According to ML-DFT (r2SCAN), ZrV3In2C2 (space group P3m1) has a B/G ratio of 1.42.